Neural-network predictions for possibly hypothetical materials:

* C6H26N4O10S2 (space group P-1): ML-r2SCAN+rVV10 conduction-band effective mass 1.0 m0
* CaY6ThC10 (space group Pm): ML-r²SCAN unscreened plasma frequency 2.3 eV
* SrZrB₂O₆ (space group R3̄): ML-r²SCAN lattice contribution to the thermal conductivity at 300 K (directional average, single isotope per element, r2SCAN + BTE) 5 W/mK
* Sn (space group I4₁/amd), single antimony impurity atom: ML-r²SCAN solution energy relative to the elemental solute 0.2 eV
* MgLaLiF₆ (space group R3̄m): ML-G0W0 with spin-orbit coupling estimated Eg 11.3 eV
* Ca2Sn2B4O11 (space group R3): ML-r²SCAN (remark: without LO-TO splitting) highest-frequency Γ mode without LO–TO splitting 1398 1/cm
* R3̄m KPrO₂(101̄4) covered by I4/mcm Ta₅Si₃(101): ML-r2SCAN+rVV10 (remark: this method failed a lab check) ideal work of separation 1.6 J m⁻²
* VLa₂BaO₅ (space group Immm): ML-r2SCAN+U formation energy from the elements -3.2 eV/atom
* film of NbPt₂ on InAlAs₂(110): ML-r²SCAN interface energy E_int 0.8 J m⁻²
* Bi₆LaTm (space group P4/mmm): ML-r2SCAN+rVV10 (remark: 4f levels left out) estimated Eg 0.0 eV
* MgZn2S3 (space group Cmc21), neutral S vacancy, S-rich: ML-r²SCAN defect formation energy 4.2 eV
* Nb5Fe2Os3Sb5 (space group I-4m2): ML-r²SCAN estimated Eg 0.2 eV
* amorphous Ge₀.₃₇Se₀.₂₇Te₀.₁₉Sb₀.₁₇: ML-r²SCAN (remark: a learned potential made the glass) dielectric constant κ (static) 28
* Ta2Fe3Co (space group Cmcm): ML-r²SCAN formation energy from the elements -0.1 eV/atom
* (NO2)8TaSb7F48 (space group Immm): ML-r²SCAN conduction-band effective mass 15 m0
* CaNi₃NaC₁₈As (space group P3m1): ML-r²SCAN G-modulus 71 GPa
* amorphous Sr₀.₇₈Ti₀.₂₂Ox: ML-r2SCAN+rVV10 (remark: a learned potential made the glass) energy of formation from the elements -3.2 eV/atom
* CuYCsTe₃ (space group Cmcm), (100) facet: ML-r²SCAN work function 4.4 eV
* amorphous Mg33Te67: ML-r2SCAN with HSE06's shift (remark: a learned potential made the glass; this method failed a lab check) estimated Eg (Tauc) 1.5 eV
* amorphous As₀.₄₃Se₀.₃₇Te₀.₁₃Ga₀.₀₇: ML-r2SCAN+D3 (remark: a learned potential made the glass) form. energy -0.1 eV/atom
* Os₂TaSc (space group Fm3̄m): ML-r2SCAN+rVV10 K0 254 GPa
* amorphous Al₀.₆₆Ti₀.₂Si₀.₁₄Ox: ML-r²SCAN (remark: a learned potential made the glass) dielectric constant κ (static) 10
* Hf₂GeC (space group P6₃/mmc), (101̄0) facet: ML-r²SCAN work function 3.8 eV
* film of Ti₂Ga on 6H-SiC(0001̄): ML-r²SCAN interface energy E_int 1.1 J m⁻²